Machine-learning estimates, not calculations

Q: What does ML-estimated r2SCAN give for mobile interstitial Co [+2] in MgO [Fm-3m] (rock-salt)?
A: The long-range migration barrier is 0.48 eV.

Q: What does estimated HSE06 give for the nearest-neighbour configuration of Ga at an interstitial site and Hf at a site normally held by Ga in zinc-blende GaAs [F-43m]?
A: The fixed-charge binding energy for Hf_Ga(+1) + Ga_i(+3) → Hf_Ga–Ga_i(+4) is -0.74 eV.

Q: What does surrogate HSE06 give for substitutional In on the Si sublattice next to W on the Si site in silicon (remark: shallow levels aren't counted)?
A: The +1/0 thermodynamic level (from VBM) is 1.06 eV.

Q: What does ML-predicted HSE06 give for the first-neighbour pair formed by Zn occupying one Si site and Lu on the Si sublattice in β-Si3N4 (remark: shallow levels aren't counted)?
A: The (-2/-3) level measured from the valence band maximum is 2.56 eV.

Q: What does ML-estimated HSE06 give for F on N's site next to interstitial Na in wurtzite GaN?
A: The binding energy (positive if they attract) (between neutral defects) is 0.44 eV.

Task: estimate the ML-HSE06 result for B in interstitial configuration, q = -1 in GeO2 (rutile).
Answer: hopping barrier for long-range diffusion 1.59 eV

Q: What does ML-predicted HSE06 give for Be at an Al site next to Na substituting for Al in w-AlN?
A: The binding energy with pair and constituents neutral is 0.83 eV.

Task: estimate the ML-predicted HSE06 result for the first-neighbour pair formed by the Cr_i defect and the Ti-on-Hf substitution in ferroelectric orthorhombic HfO2.
Answer: binding energy for Ti_Hf(-1) + Cr_i(-1) → Ti_Hf–Cr_i(-2) 0.56 eV

Q: What does ML-HSE06 give for the 1NN complex of the F_C substitutional defect with O at a site normally held by C in C [Fd-3m]?
A: The complex binding energy with E_F at the valence band's top is 3.12 eV.

Task: estimate the estimated HSE06 result for the Cu_Si-Zr_Si complex in α-quartz SiO2 (remark: shallow levels aren't counted).
Answer: energy of the +1/0 transition above the valence band top 0.26 eV

Q: What does ML-HSE06 give for Be interstitial carrying total charge 0 in SiC [P63mc] (4H)?
A: The hopping barrier for long-range diffusion is 1.72 eV.

Task: estimate the ML-HSE06 result for interstitial Ta atoms, q = +3 in Al2O3 [C2/m] (θ-phase).
Answer: activation energy for migration 1.81 eV

Task: estimate the ML-predicted HSE06 result for the Ti_In-Ni_i complex in bixbyite In2O3 [Ia-3].
Answer: pair binding energy (Ti_In(+1) + Ni_i(0) → Ti_In–Ni_i(+1)) 0.19 eV

Q: What does ML-predicted HSE06 give for one Al atom in place of a host Ga atom adjacent to an interstitial N atom in β-Ga2O3 [C2/m] (remark: shallow levels aren't counted)?
A: The +3/+2 level, VBM-referenced is 0.22 eV.

Q: What does ML-estimated HSE06 give for the Ta_Si-Fe_i pair in zircon-type HfSiO4 (remark: shallow levels aren't counted)?
A: The ε(+2/+1) referenced to the valence band edge is 3.47 eV.

Q: What does ML-HSE06 give for Sn on Ca's site next to Ta on Ca's site in fluorite CaF2 (remark: shallow levels aren't counted)?
A: The thermodynamic charge transition level (-1/-2) from the valence band is 8.54 eV.